Neural-network predictions for materials that may not exist.

| Crystal | Space group | System | Method | Remark | (0/+) level relative to the valence band maximum [eV] |
|---|---|---|---|---|---|
| ordered CdTe0.5Se0.5 | P-4m2 | Pr substitutional on Cd (PrCd) | ML-r2SCAN+rVV10 with HSE06 band edges | further charges may be stable; 4f levels left out | 1.33 |
| silver tungsten oxide (Ag6W10O33) | P-1 | Ag interstitial (Ag_i) | ML-r2SCAN with HSE06 band edges | further charges may be stable | 2.61 |
| Ag6Re2O8TeSe | P2_1 | F substitutional on Se (FSe) | ML-HSE06 | further charges may be stable | 1.31 |
| H18PtC28N10 | P2_1/c | vacant N site (VN) | ML-r2SCAN with HSE06 band edges | further charges may be stable | 0.29 |